## cubic NbC (100) deposited on TaN (10-10) [P-6m2]
ML-r2SCAN+rVV10 results
remark: this method failed a lab check
work of separation W_sep: 1.65 J/m²

## cubic SrCl2 (111) deposited on rhombohedral Bi2Te2S (0001)
ML-r2SCAN+rVV10 results
remark: this method failed a lab check
work of separation W_sep: 0.18 J/m²

## tetragonal CuAl2 (211) deposited on trigonal SnSe2 (0001)
ML-r2SCAN+rVV10 results
remark: this method failed a lab check
work of separation W_sep: 1.58 J/m²

## P63/mmc Ti2GaC(0001) on F-43m LiZnN(110)
ML-r2SCAN+rVV10 results
remark: this method failed a lab check
work of separation W_sep: 3.70 J/m²

## Pm-3m TiTc(110) on F-43m AlSb(111)A, fit 3
ML-r2SCAN+rVV10 results
remark: this method failed a lab check
work of separation W_sep: 2.69 J/m²

## R-3m BaNiF6(11-20) on I4/mmm Ba2ZnN2(001)
ML-r2SCAN+rVV10 results
remark: this method failed a lab check
work of separation W_sep: 2.00 J/m²

## cubic RbH (110) deposited on cubic Mg3NF3 (100)
ML-r2SCAN+rVV10 results
remark: this method failed a lab check
work of separation W_sep: 0.58 J/m²

## cubic Ca3SnO (100) deposited on hexagonal AlN (11-20)
ML-r2SCAN+rVV10 results
remark: this method failed a lab check
work of separation W_sep: 1.28 J/m²

## orthorhombic LaInO3 (100) deposited on hexagonal BP (0001)
ML-r2SCAN+rVV10 results
remark: this method failed a lab check
work of separation W_sep: 1.06 J/m²

## tetragonal Pd4Se (110) deposited on cubic GaAs (110)
ML-r2SCAN+rVV10 results
remark: this method failed a lab check
work of separation W_sep: 2.38 J/m²

## MAX-phase Ti2AlN (0001) deposited on kesterite Cu2ZnGeTe4 (001)
ML-r2SCAN+rVV10 results
remark: this method failed a lab check
work of separation W_sep: 3.21 J/m²

## ferroelectric orthorhombic HfO2 (210) deposited on cubic Cu3NbSe4 (110)
ML-r2SCAN+rVV10 results
remark: this method failed a lab check
work of separation W_sep: 0.96 J/m²

## fcc Pt (100) deposited on cubic Ca3SnO (110)
ML-r2SCAN+rVV10 results
remark: this method failed a lab check
work of separation W_sep: 2.85 J/m²

## orthorhombic PdGe (101) deposited on orthorhombic YF3 (101)
ML-r2SCAN+rVV10 results
remark: this method failed a lab check
work of separation W_sep: 0.45 J/m²

## P3121 GeO2(10-11) on Cmcm MgTi2O5(001)
ML-r2SCAN+rVV10 results
remark: this method failed a lab check
work of separation W_sep: 1.63 J/m²

## β-Mo2N (100) deposited on orthorhombic PtGe (001)
ML-r2SCAN+rVV10 results
remark: this method failed a lab check
work of separation W_sep: 2.56 J/m²